RuNiNb (space group Amm2) was studied in ML-DFT (r2SCAN), where its absorption of a small sphere in water (400 to 700 nm) equals 7.77 μm²/μm³.